{"compound": "Sn₄Te₃Se(010)", "space_group": "P2/c", "system": "from the bulk band edges", "method": "ML-DFT-HSE06", "ionization potential [eV]": 4.10}
{"compound": "CdPd₃O₄", "space_group": "Cmmm", "method": "ML-r2SCAN+U", "shear modulus [GPa]": 35.8}
{"compound": "ErAu/BAs(001)", "method": "ML-DFT-r2SCAN", "interface energy [J/m²]": -0.04}
{"compound": "In₀.₆₂₅Al₀.₂₅Ga₀.₁₂₅As/In₀.₆₈₇₅Ga₀.₃₁₂₅As heterojunction, strained to In₀.₁₈₇₅Al₀.₈₁₂₅As₀.₈₁₂₅Sb₀.₁₈₇₅ (001)", "method": "ML-HSE06 + spin-orbit coupling", "remark": "this method failed a lab check", "hole barrier from the first layer into the second [eV]": -0.15}
{"compound": "a-Se₆₄In₁₉Sb₁₇", "method": "ML-r2SCAN with HSE06's shift", "remark": "a learned potential made the glass; this method failed a lab check", "predicted Tauc gap [eV]": 1.39}
{"compound": "Zn₂HfSnN₄", "space_group": "C2/m", "method": "an ML model of a calculation of effective masses (r2SCAN on HSE06's structure, without spin-orbit coupling)", "mean hole mass [mₑ]": 0.80}
{"compound": "CdAl4As4S", "space_group": "R3m", "method": "ML-r2SCAN, quasi-harmonic to first order", "mean linear thermal expansion at 300 K by r2SCAN [10⁻⁶/K]": 4.7}
{"compound": "a-TiO₂-ZnO-Ta₂O₅ (molar ratio 41.2:41.2:17.6)", "method": "ML-r2SCAN with HSE06's shift", "remark": "a learned potential made the glass; this method failed a lab check", "predicted Tauc gap [eV]": 4.27}
{"compound": "Mn7CrSn8Pd8", "space_group": "P21/m", "system": "(001) surface", "method": "ML-DFT-r2SCAN", "surface energy [J/m2]": 0.97}
{"compound": "Mo(110)/valentinite-type Sb₂O₃(100)", "method": "ML-r2SCAN+rVV10 with HSE06 band edges", "electron barrier [eV]": 1.11}
{"compound": "Rb₂SrCl₄(310)", "space_group": "Cmcm", "method": "ML-DFT-r2SCAN", "ionization potential [eV]": 6.40}
{"compound": "BaMn₂As₂(0001)", "space_group": "P-3m1", "system": "from the bulk band edges", "method": "ML-DFT-r2SCAN", "ionization potential [eV]": 2.45}
{"compound": "largely disordered Y on amorphous Al2O3 with 2 O/nm² between them", "method": "ML-DFT-r2SCAN", "remark": "a learned potential made the glass; this method failed a lab check", "effective work function [eV]": 3.25}
{"compound": "BaHgI₂Br₂", "space_group": "Pnna", "method": "ML-r2SCAN+rVV10", "predicted band gap [eV]": 2.50}
{"compound": "amorphous In47Sn32Si21 oxide", "method": "ML-r2SCAN+rVV10", "remark": "a learned potential made the glass", "Young's modulus [GPa]": 103}
{"compound": "stack of two TiNbS₄ monolayers", "method": "ML-r2SCAN+rVV10", "remark": "this method failed a lab check", "work of separation [J/m²]": 0.349}
{"compound": "Pm-3m TbHg(110) on R-3m AgScO2(11-20)", "method": "ML-r2SCAN+rVV10", "remark": "this method failed a lab check", "work of separation [J/m²]": 2.51}
{"compound": "Ta(110) on TaN(10−10) (tungsten carbide structure)", "method": "ML-r2SCAN+rVV10", "remark": "this method failed a lab check", "work of separation [J/m²]": 4.05}
{"compound": "AuFeF₆", "space_group": "P-1", "system": "neutral Au vacancy defect (Vac_Au), Au-rich", "method": "ML-DFT-r2SCAN", "formation energy [eV]": 5.30}
{"compound": "AuAmSiO₅", "space_group": "Pna2₁", "method": "ML-DFT-r2SCAN", "bulk modulus [GPa]": 104}
{"compound": "Co(0001)/Sn-terminated 211 MAX-type Ti₂SnC(0001)", "method": "ML-r2SCAN+rVV10", "remark": "this method failed a lab check", "work of separation [J/m²]": 2.96}
{"compound": "ZnSnP₂(101) covered by TlErS₂(0001)", "method": "ML-r2SCAN+rVV10", "remark": "this method failed a lab check", "work of separation [J/m²]": 0.35}
{"compound": "NdNbO₄(22-1)/hexagonal MoS₂(0001) heterojunction", "method": "ML-r2SCAN+rVV10 with HSE06 band edges", "remark": "4f levels left out", "valence offset (film less substrate) [eV]": -2.11}
{"compound": "ScGaO3", "space_group": "R3c", "method": "ML-DFT-r2SCAN", "static dielectric constant": 17.7}
{"compound": "NiBi₂/AlGaN₂(10-10)", "method": "ML-r2SCAN with HSE06 band edges", "remark": "this method failed a lab check", "electron barrier [eV]": 2.01}
{"compound": "CaLaFeTiBN3", "space_group": "P4/nmm", "method": "ML-DFT-PBEsol", "formation energy [eV/atom]": -1.23}
{"compound": "InAs₀.₇₅P₀.₂₅/GaAs₀.₂₅Sb₀.₇₅ heterojunction, strained to GaSb (001)", "method": "ML-HSE06 + spin-orbit coupling", "remark": "this method failed a lab check", "electron barrier from the first layer into the second [eV]": 0.46}
{"compound": "Fm-3m AgBr(110) on R-3m NaScO2(0001)", "method": "ML-r2SCAN+rVV10", "remark": "this method failed a lab check", "work of separation [J/m²]": 0.73}
{"compound": "Nb₄V₂Si₅", "space_group": "Ibam", "system": "neutral Nb vacancy defect (Va_Nb), Nb-rich", "method": "ML-DFT-r2SCAN", "formation energy [eV]": 2.56}
{"compound": "La₀.₅Bi₀.₅ScO₃/PbTiO₃ heterojunction, strained to Y₀.₅Bi₀.₅Al₀.₂₅Sc₀.₇₅O₃ (001)", "method": "an ML model of a dielectric-dependent hybrid + spin-orbit coupling", "remark": "this method failed a lab check", "electron barrier from the first layer into the second [eV]": -1.15}
{"compound": "Ag₃AlTe₃", "space_group": "P2/m", "method": "ML-DFT-r2SCAN", "hole mass [m_e]": 0.47}
{"compound": "Al₀.₁₂₅Ga₀.₈₇₅As₀.₅₆₂₅P₀.₄₃₇₅/AlP heterojunction, strained to Al₀.₅Ga₀.₅As (001)", "method": "ML-HSE06 + spin-orbit coupling", "remark": "this method failed a lab check", "electron barrier from the first layer into the second [eV]": -0.58}